Surrogate-model predictions

Silicon-vacancy-assisted migration of silicon-site copper in 3C-silicon carbide (1+ charge state) was studied in ML-predicted HSE, where its migration barrier equals 4.73 eV.
Within ML-predicted r²SCAN, lutetium hopping between interstitial positions in GaAs (gallium arsenide) (1+ charge state) is found to have a migration barrier of 1.56 eV.
Within ML-predicted HSE, molybdenum hopping between interstitial positions in ZnTe (zinc telluride) (neutral charge state) is found to have a migration barrier of 1.07 eV.
Niobium-vacancy-assisted migration of niobium-site selenium in Nb (niobium) was studied in ML-estimated r²SCAN, where its migration barrier equals 1.17 eV.